potassium tetrafluoroaluminate (001) [P4/mbm]/MgO2H2(0001) [P-3m1] interface | ML-r2SCAN+rVV10 with HSE06 band edges | conduction offset (film less substrate) 0.85 eV
lithium telluride (111) [Fm-3m]/copper gallium sulfide (101) [I-42d] interface | ML-r2SCAN+rVV10 with HSE06 band edges | conduction offset (film less substrate) 0.88 eV
gadolinium stannate (110) [Fd-3m]/BST50(100) [I4mm] [perovskite (110)] interface | ML-r2SCAN+rVV10 with HSE06 band edges (remark: 4f levels left out) | conduction offset (film less substrate) 0.78 eV
aluminum phosphate (10-10) [P3_121]/barium stannate (110) [Pm-3m] interface, fit 4 | ML-r2SCAN+rVV10 with HSE06 band edges | conduction offset (film less substrate) 3.37 eV
CaGeN2(001) [I-42d]/BST50(110) [I4mm] [perovskite (100)] interface | ML-r2SCAN+rVV10 with HSE06 band edges | conduction offset (film less substrate) 2.05 eV
zinc thioaluminate (111) [Fd-3m]/yttrium oxyfluoride (0001) [R-3m] interface | ML-r2SCAN+rVV10 with HSE06 band edges | conduction offset (film less substrate) -1.13 eV
P4/nmm LiOH(001) on I-42m Zr3GeO8(101) | ML-r2SCAN+rVV10 with HSE06 band edges | conduction offset (film less substrate) -0.43 eV
zinc germanium nitride (010) [Pna2_1]/hafnium oxide (011) [Pbca] interface | ML-r2SCAN+rVV10 with HSE06 band edges | conduction offset (film less substrate) -1.10 eV
arsenic telluride (201) [C2/m]/magnesium metavanadate (001) [C2/m] interface, fit 3 | ML-r2SCAN+rVV10 with HSE06 band edges | conduction offset (film less substrate) -0.71 eV
Fm-3m CaSe(100) on C2/m Al2O3(100) | ML-r2SCAN+rVV10 with HSE06 band edges | conduction offset (film less substrate) -0.87 eV
zinc selenide (110) [F-43m]/yttrium oxyfluoride (01-12) [R-3m] interface, fit 2 | ML-r2SCAN+rVV10 with HSE06 band edges | conduction offset (film less substrate) -1.76 eV
Cmc21 Gd3GaO6(110) on Fm-3m Rb2Te(111) | ML-r2SCAN+rVV10 with HSE06 band edges (remark: 4f levels left out) | conduction offset (film less substrate) 1.11 eV
zinc gallate (110) [Fd-3m]/copper indium diselenide (110) [I-42d] interface | ML-r2SCAN+rVV10 with HSE06 band edges | conduction offset (film less substrate) 0.86 eV
NaInS2(10-14) [R-3m]/tungsten trioxide (001) [P4/nmm] interface | ML-r2SCAN+rVV10 with HSE06 band edges | conduction offset (film less substrate) 2.89 eV
R-3m Al4C3(0001) on Pm-3m Ca3BiN(100), fit 2 | ML-r2SCAN+rVV10 with HSE06 band edges | conduction offset (film less substrate) -0.19 eV
BST50(100) [I4mm] [perovskite (110)]/lanthanum nitride (100) [Fm-3m] interface | ML-r2SCAN+rVV10 with HSE06 band edges | conduction offset (film less substrate) 0.31 eV
F-43m InAs(110) on P63mc BeO(10-10) | ML-r2SCAN+rVV10 with HSE06 band edges | conduction offset (film less substrate) -5.64 eV
P-43m Cu3TaSe4(100) on P-31m BaSb2O6(11-20) | ML-r2SCAN+rVV10 with HSE06 band edges | conduction offset (film less substrate) 0.45 eV
potassium tantalate (110) [Pm-3m]/Ba5Nb4O15(0001) [P-3m1] interface | ML-r2SCAN+rVV10 with HSE06 band edges | conduction offset (film less substrate) -1.95 eV
zirconia(11-1) [P2_1/c]/strontium metasilicate (11-1) [C2/c] interface | ML-r2SCAN+rVV10 with HSE06 band edges | conduction offset (film less substrate) -0.42 eV
zirconia(001) [P4_2/nmc]/beryllium selenide (100) [F-43m] interface | ML-r2SCAN+rVV10 with HSE06 band edges | conduction offset (film less substrate) -1.18 eV
Cs2Se3(010) [Cmc2_1]/gallium arsenide (100) [F-43m] interface, fit 2 | ML-r2SCAN+rVV10 with HSE06 band edges | conduction offset (film less substrate) -0.72 eV
I4/mcm RbN3(112) on Pnma MoO3(100) | ML-r2SCAN+rVV10 with HSE06 band edges | conduction offset (film less substrate) 4.58 eV
RuAl2(111) [Fddd]/zinc selenide (110) [F-43m] interface | ML-r2SCAN+rVV10 with HSE06 band edges | conduction offset (film less substrate) 0.06 eV
cadmium chloride (0001) [R-3m]/Ca3GeO(110) [Imma] interface | ML-r2SCAN+rVV10 with HSE06 band edges | conduction offset (film less substrate) -0.46 eV
La2TiO5(001) [Pnma]/LiC(101) [Immm] interface | ML-r2SCAN+rVV10 with HSE06 band edges | conduction offset (film less substrate) 0.41 eV
tin(IV) fluoride (001) [I4/mmm]/indium monoselenide (0001) [P6_3/mmc] interface | ML-r2SCAN+rVV10 with HSE06 band edges | conduction offset (film less substrate) -1.03 eV
P42/nmc ZrO2(001) on R-3m Al4C3(0001) | ML-r2SCAN+rVV10 with HSE06 band edges | conduction offset (film less substrate) -0.33 eV
platinum tetrafluoride (010) [Fdd2]/distrontium germanide (010) [Pnma] interface, fit 2 | ML-r2SCAN+rVV10 with HSE06 band edges | conduction offset (film less substrate) 0.61 eV
lanthanum oxyselenide (01-11) [P-3m1]/barium peroxide (001) [I4/mmm] interface, fit 2 | ML-r2SCAN+rVV10 with HSE06 band edges | conduction offset (film less substrate) 0.30 eV
cadmium selenide (100) [F-43m]/iron diphosphide (010) [Pnnm] interface | ML-r2SCAN+rVV10 with HSE06 band edges | conduction offset (film less substrate) -0.26 eV
RbLaSe2(10-14) [R-3m]/lithium bromide (110) [Fm-3m] interface, fit 3 | ML-r2SCAN+rVV10 with HSE06 band edges | conduction offset (film less substrate) -1.59 eV